Output of a DFT surrogate (not calculations):

| Crystal | Symmetry | Case | Functional | Remark | Result |
|---|---|---|---|---|---|
| Co(0001) in contact with pseudobrookite-type Ta₃N₅(110) | - | - | ML-r²SCAN+rVV10 with HSE06 band edges | - | n-type barrier height 0.41 eV |
| AgBIr₂Mg₄Pd₃ | R3, rhombohedral | (0001) face | ML-r2SCAN meta-GGA | - | surface energy γ 1.32 J m-2 |
| amorphous Y–Se–S (38 at.% Y, 52 at.% Se and 10 at.% S) | - | - | ML-r2SCAN meta-GGA | a learned potential made the glass | static k value 18.8 |
| CGaHf₂ | P6₃/mmc, hexagonal | neutral hafnium vacancy (V_Hf), Hf-rich | ML-r2SCAN meta-GGA | - | ΔEf 5.43 eV |
| Cu₂MnP₂ | P-3m1, trigonal | (10-12) face | an ML model of the study of adsorption in HSE06+D4 (starting from r²SCAN+rVV10's structures) | - | H adsorption energy (HSE06+D4) -0.24 eV |
| Fe(110) in contact with β-YF3-type YF₃(010) | - | - | ML-r²SCAN+rVV10 with HSE06 band edges | - | n-type barrier height 3.59 eV |
| NiZr₂ | I4/mmm, tetragonal | - | ML-r2SCAN meta-GGA | - | unscreened plasma frequency 4.42 eV |
| Cu₂FeRh₃ | P6/mmm, hexagonal | (10-10) face | ML-r2SCAN meta-GGA | - | surface energy γ 2.09 J m-2 |